Estimated by a model fitted to DFT

estimated r2SCAN+rVV10 gives Sr(001) bonded to CrB-type NbB(111) (remark: this method has passed no lab check, and failed one on pairs that react) an ideal work of separation of 1.75 J m⁻².
estimated r2SCAN+rVV10 gives orthorhombic PtGe(011) with a tetragonal HfH2(101) overlayer an ideal work of separation of 2.44 J m⁻².
estimated r2SCAN+rVV10 gives F-43m GaP(100) on Cmc21 HfGeTe4(010) an ideal work of separation of 0.28 J m⁻².
estimated r2SCAN+rVV10 gives tetragonal FePt(100) with a cubic NbO(100) overlayer an ideal work of separation of 4.07 J m⁻².
estimated r2SCAN+rVV10 gives cubic Cu3TaTe4(110) with a tetragonal Ta2Se(001) overlayer (remark: this method failed a lab check: work of separation) an ideal work of separation of 0.36 J m⁻².
estimated r2SCAN+rVV10 gives cubic CuI(100) with a cubic LiF(100) overlayer an ideal work of separation of 0.18 J m⁻².
estimated r2SCAN+rVV10 gives tetragonal Si3Ge(112) [diamond structure (110)] with a cubic ThTe(110) overlayer (remark: this method failed a lab check: work of separation) an ideal work of separation of 2.17 J m⁻².
estimated r2SCAN+rVV10 predicts that cubic YbIn(100) with a hexagonal ZrNi3(10-11) overlayer has an ideal work of separation of 3.5 J m⁻².
estimated r2SCAN+rVV10 predicts that hexagonal BN(0001) with an orthorhombic Cr3C(010) overlayer (remark: this method failed a lab check: work of separation) has an ideal work of separation of 1.75 J m⁻².
estimated r2SCAN+rVV10 gives rhombohedral Sb2Te3(0001) with a cubic InAs(110) overlayer an ideal work of separation of 0.23 J m⁻².
estimated r2SCAN+rVV10 predicts that tetragonal CuAlSe2(101) with a hexagonal NbB2(0001) overlayer (remark: this method failed a lab check: work of separation) has an ideal work of separation of 2.38 J m⁻².
estimated r2SCAN+rVV10 predicts that trigonal MgBr2(0001) with a hexagonal AlB2(0001) overlayer (remark: this method failed a lab check: work of separation) has an ideal work of separation of 0.24 J m⁻².
estimated r2SCAN+rVV10 gives Ca(111) bonded to MnP-type PtSi(111) (remark: this method has passed no lab check, and failed one on pairs that react) an ideal work of separation of 2.65 J m⁻².
estimated r2SCAN+rVV10 gives orthorhombic BaPd(111) with a hexagonal Mg(10-11) overlayer an ideal work of separation of 1.47 J m⁻².
estimated r2SCAN+rVV10 gives cubic GeTe(111) with a hexagonal Y5Ge3(0001) overlayer (remark: this method failed a lab check: work of separation) an ideal work of separation of 2.3 J m⁻².
estimated r2SCAN+rVV10 gives TiAl(101) bonded to ZrO2(110) (polar orthorhombic hafnia type) (remark: this method failed a lab check: a work of adhesion's change between two substrates) an ideal work of separation of 2.02 J m⁻².
estimated r2SCAN+rVV10 gives Fd-3m LaRh2(100) on P-421m BaSe3(001) (remark: this method failed a lab check: work of separation) an ideal work of separation of 2.85 J m⁻².
estimated r2SCAN+rVV10 predicts that tetragonal IrO2(100) with a cubic Pd16S7(110) overlayer has an ideal work of separation of 2.41 J m⁻².
estimated r2SCAN+rVV10 gives I4/mmm TiAl3(101) on Fd-3m LaRh2(111) an ideal work of separation of 3.33 J m⁻².
estimated r2SCAN+rVV10 predicts that cubic ZnAl2O4(100) with a tetragonal ZrS(001) overlayer (remark: this method failed a lab check: work of separation) has an ideal work of separation of 1.39 J m⁻².
estimated r2SCAN+rVV10 predicts that trigonal Nd2O2Se(0001) with a hexagonal Nb2AlC(0001) overlayer (remark: this method failed a lab check: work of separation) has an ideal work of separation of 2.13 J m⁻².
estimated r2SCAN+rVV10 gives Pm-3m Sr3SnO(100) on I4/mmm In(101) an ideal work of separation of 1.25 J m⁻².
estimated r2SCAN+rVV10 gives tetragonal In(101) with a hexagonal YCu5(0001) overlayer an ideal work of separation of 2.19 J m⁻².
estimated r2SCAN+rVV10 gives tetragonal CaWO4(001) with a cubic HoTl(110) overlayer (remark: this method failed a lab check: work of separation) an ideal work of separation of 1.26 J m⁻².
estimated r2SCAN+rVV10 gives hexagonal WC(10-11) with a cubic BaNbO3(111) overlayer an ideal work of separation of 2.94 J m⁻².
estimated r2SCAN+rVV10 predicts that P-3m1 CaCd2Sb2(01-11) on P-3m1 Mg3Sb2(10-11) has an ideal work of separation of 0.58 J m⁻².
estimated r2SCAN+rVV10 predicts that Fm-3m ZrC(100) on R-3m RbLaO2(0001) (remark: this method failed a lab check: work of separation) has an ideal work of separation of 0.28 J m⁻².
estimated r2SCAN+rVV10 gives rhombohedral Ti2O3(11-20) with a cubic Ni(111) overlayer an ideal work of separation of 2.51 J m⁻².
estimated r2SCAN+rVV10 gives Pnma SrCO3(001) on P63/mmc K3As(10-10) an ideal work of separation of 0.54 J m⁻².
estimated r2SCAN+rVV10 gives cubic Nb(111) with a tetragonal WSi2(110) overlayer an ideal work of separation of 4.32 J m⁻².
estimated r2SCAN+rVV10 gives rhombohedral KNdTe2(0001) with a hexagonal Be(0001) overlayer (remark: this method failed a lab check: work of separation) an ideal work of separation of 0.37 J m⁻².
estimated r2SCAN+rVV10 gives monoclinic Y2MoO6(110) with a cubic YbIn(110) overlayer (remark: this method failed a lab check: work of separation) an ideal work of separation of 1.61 J m⁻².